Formula  Space group  Functional  Workfunction [eV]
(110)-oriented Tb2AgAl surface  P4/mmm  ML-r²SCAN+rVV10  3.57
(0001)-oriented Mg5Pb3 surface  P6_3/mcm  ML-r²SCAN+rVV10  3.68